Estimated by a model fitted to DFT

We ran ML-HSE06 on Ti on the Hf sublattice and substitutional Lu on the Hf site side by side in o-HfO2 (Pca21) and found that its binding energy for all-neutral constituents is 0.24 eV.
We ran ML-HSE06 on I at a N site beside a C_Ga substitution in wurtzite GaN (P63mc) (remark: shallow levels aren't counted) and found that its thermodynamic charge transition level (+1/0) from the valence band is 2.98 eV.
We ran ML-estimated HSE06 on F_C + V_C complex [-1] in SiC (F-43m) (3C) and found that its diffusion barrier is 4.24 eV.
We ran ML-predicted HSE06 on the first-neighbour pair formed by one Cd atom in place of a host Zr atom and Ge on the Zr sublattice in baddeleyite (ZrO2) (remark: shallow levels aren't counted) and found that its transition level above valence band (-2/-4) is 4.06 eV.
When a Fe interstitial beside an Y_Al substitution in alpha-Al2O3 is calculated with ML-estimated HSE06, the binding energy of the neutral pair is 0.38 eV.
When Be_Sc bound to a nearest-neighbour Sc vacancy [-4] in Sc2O3 (Ia-3) (bixbyite) is calculated with ML-predicted r2SCAN, the activation energy for migration is 2.02 eV.
We ran ML-predicted HSE06 on Re on Ga's site next to S on O's site in β-Ga2O3 and found that its binding energy (positive if they attract) (Re_Ga(+2) + S_O(+2) → Re_Ga–S_O(+4)) is -0.81 eV.
We ran ML-predicted HSE06 on the B_Al-P_Al complex in wurtzite AlN and found that its association energy for B_Al(0) + P_Al(+2) → B_Al–P_Al(+2) is 0.3 eV.
When W substituting for Ca beside an O atom occupying a F site in CaF2 (Fm-3m) is calculated with estimated HSE06, the defect-pair binding energy for O_F(0) + W_Ca(+2) → O_F–W_Ca(+2) is 0.42 eV.
When the Al_Si-C_i pair in alpha-quartz SiO2 (P3221) is calculated with estimated HSE06, the pair binding energy for a Fermi level at mid-gap is 1.21 eV.
When the S_O substitutional defect paired with the F_i defect at nearest-neighbour distance in rutile SnO2 (P42/mnm) is calculated with estimated HSE06, the binding energy (positive if they attract) (between neutral defects) is 0.9 eV.
When Te substituting for O as a nearest neighbour of Ti occupying one Hf site in hafnon (HfSiO4) is calculated with ML-predicted HSE06 (remark: shallow levels aren't counted), the ε(0/-1) above the valence band maximum is 3.95 eV.
When the Ba_Zr-F_O pair in HfZrO4 (Pc) (an ordered alloy) is calculated with ML-estimated HSE06, the energy released by the reaction Ba_Zr(0) + F_O(+1) → Ba_Zr–F_O(+1) is 0.59 eV.
We ran surrogate HSE06 on the Be_Ge-Na_Ge pair in rutile GeO2 (P42/mnm) and found that its stabilization energy of the pair in Be_Ge(0) + Na_Ge(0) → Be_Ge–Na_Ge(0) is 1.97 eV.
We ran surrogate HSE06 on Ti substituting for Si paired with a single Be interstitial at nearest-neighbour distance in β-Si3N4 (remark: shallow levels aren't counted) and found that its thermodynamic -1/-2 level above the valence band is 5.11 eV.
When a complex of Li in place of one Ga atom and N substituting for As in cubic GaAs is calculated with ML-estimated HSE06, the complex binding energy, Li_Ga(-1) + N_As(0) → Li_Ga–N_As(-1) is 0.69 eV.